Values estimated by a neural network for materials that may not exist

Calculations on the (010) surface of LiAlSeS (Cc) (from the bulk band edges) with ML-HSE06 yield a VBM depth below vacuum of 7.05 eV.
With ML-HSE06, we obtain for the (0001) surface of Ni3Al2Se6 (P-3m1) (from the bulk band edges) a VBM depth below vacuum of 5.26 eV.